Estimated by a model fitted to DFT

monoclinic Ni₃Sn₄ (100) deposited on orthorhombic Cu₃Sn (021) was studied in estimated r2SCAN+rVV10, where its work of separation W_sep equals 2.2 J m-2.

Within estimated r2SCAN+rVV10, C2/m CuAl(10-1) on Pmmn CuTe(001) is found to have a work of separation W_sep of 0.8 J m-2.

cubic YRh₂ (100) deposited on hexagonal Co (0001) was studied in estimated r2SCAN+rVV10, where its work of separation W_sep equals 3.3 J m-2.

La (111)/BaWO₄ (001) was studied in estimated r2SCAN+rVV10 (remark: this method failed a lab check: a work of adhesion's change between two substrates), where its work of separation W_sep equals 0.9 J m-2.

TaN (101̄0) [P6̄m2] deposited on tetragonal CuAlTe₂ (110) was studied in estimated r2SCAN+rVV10 (remark: this method failed a lab check: work of separation), where its work of separation W_sep equals 0.7 J m-2.

Within estimated r2SCAN+rVV10, cubic Ca (111) deposited on orthorhombic Ti₂Se (100) is found to have a work of separation W_sep of 1.7 J m-2.

R-3m PtCoO2(0001) on R-3m RbSmS2(11-20) was studied in estimated r2SCAN+rVV10 (remark: this method failed a lab check: work of separation), where its work of separation W_sep equals 2.3 J m-2.

cubic LaPb₃ (111) deposited on orthorhombic SrY₂O₄ (100) was studied in estimated r2SCAN+rVV10 (remark: this method failed a lab check: work of separation), where its work of separation W_sep equals 0.8 J m-2.

tetragonal Mo₃B₂ (110) deposited on trigonal CaMg₂As₂ (101̄1) was studied in estimated r2SCAN+rVV10 (remark: this method failed a lab check: work of separation), where its work of separation W_sep equals 1.7 J m-2.

C2/m TiO(20-1) on P-6m2 LiPd(0001) was studied in estimated r2SCAN+rVV10, where its work of separation W_sep equals 3 J m-2.

Within estimated r2SCAN+rVV10, cubic ThRh₃ (100) deposited on cubic Cu₂O (110) (remark: this method failed a lab check: work of separation) is found to have a work of separation W_sep of 2.7 J m-2.

Pm-3m LuPd(110) on P6422 TaSi2(0001) was studied in estimated r2SCAN+rVV10, where its work of separation W_sep equals 3 J m-2.

orthorhombic Ga (001) deposited on hexagonal WSe₂ (0001) was studied in estimated r2SCAN+rVV10 (remark: this method failed a lab check: work of separation), where its work of separation W_sep equals 0.4 J m-2.

Within estimated r2SCAN+rVV10, tetragonal GeO₂ (110) deposited on cubic Mg₃NF₃ (100) is found to have a work of separation W_sep of 1 J m-2.

Within estimated r2SCAN+rVV10, hexagonal Tm (0001) deposited on orthorhombic NbB (010) is found to have a work of separation W_sep of 3.6 J m-2.

I-43d Y2C3(100) on I-42m Cu2CdGeSe4(001) was studied in estimated r2SCAN+rVV10 (remark: this method failed a lab check: work of separation), where its work of separation W_sep equals 2.2 J m-2.

Pnnm NiSb2(110) on R-3m NaTmS2(10-14) was studied in estimated r2SCAN+rVV10 (remark: this method failed a lab check: work of separation), where its work of separation W_sep equals 1.1 J m-2.

Within estimated r2SCAN+rVV10, cubic NiMnSb (111) deposited on cubic LaMg₂ (111) is found to have a work of separation W_sep of 2.2 J m-2.

cubic DyH₂ (110) deposited on cubic Mo (110) was studied in estimated r2SCAN+rVV10, where its work of separation W_sep equals 2.5 J m-2.

P63/mmc Hf(10-11) on Cmcm ZrSi2(021) was studied in estimated r2SCAN+rVV10, where its work of separation W_sep equals 3.6 J m-2.

trigonal V₆C₅ (0001) deposited on orthorhombic ZrSi₂ (010) was studied in estimated r2SCAN+rVV10, where its work of separation W_sep equals 4.4 J m-2.

cubic KI (110) deposited on orthorhombic ScAlO₃ (100) was studied in estimated r2SCAN+rVV10, where its work of separation W_sep equals 0.8 J m-2.

Cmcm CaPtO3(010) on R-3m Sr2NBr(10-14) was studied in estimated r2SCAN+rVV10, where its work of separation W_sep equals 2.3 J m-2.

Within estimated r2SCAN+rVV10, Cmce Ga(001) on Pmmn Ag3Sn(001) is found to have a work of separation W_sep of 1.2 J m-2.

Pb (111)/diamond-structured C (111) was studied in estimated r2SCAN+rVV10 (remark: this method failed its lab check), where its work of separation W_sep equals 0.6 J m-2.

Within estimated r2SCAN+rVV10, orthorhombic CaTi₂O₄ (010) deposited on TiO₂ (110) [P4₂/mnm] (remark: this method failed a lab check: work of separation) is found to have a work of separation W_sep of 1.6 J m-2.

Cmcm CaAg(010) on Fm-3m NaCl(100) was studied in estimated r2SCAN+rVV10 (remark: this method failed a lab check: work of separation), where its work of separation W_sep equals 0.4 J m-2.

Within estimated r2SCAN+rVV10, rhombohedral LiPb (011̄2) deposited on trigonal Li₂CeP₂ (0001) (remark: this method failed a lab check: work of separation) is found to have a work of separation W_sep of 0.7 J m-2.

orthorhombic HfSi (001) deposited on hexagonal Os (101̄1) was studied in estimated r2SCAN+rVV10, where its work of separation W_sep equals 4.6 J m-2.

orthorhombic Y₃Ge₄ (001) deposited on cubic Rb₂Te (111) was studied in estimated r2SCAN+rVV10 (remark: this method failed a lab check: work of separation), where its work of separation W_sep equals 0.6 J m-2.

Within estimated r2SCAN+rVV10, cubic Pd (111) deposited on cubic LaMg (111) is found to have a work of separation W_sep of 3.8 J m-2.

R-3m CaGa2As2(10-14) on P4/nmm BiOCl(001) was studied in estimated r2SCAN+rVV10, where its work of separation W_sep equals 0.4 J m-2.